Estimates from a network trained on simulations for known or invented materials:

Crystal; Space group; Theory; Result
Mg9Cu3Bi4S4O12; P-1; ML-r2SCAN meta-GGA; ε_∞ (r2SCAN) 6.96
ZnAgYF₆; P-31c, #163; ML-r2SCAN meta-GGA; electron band mass 0.57 m_e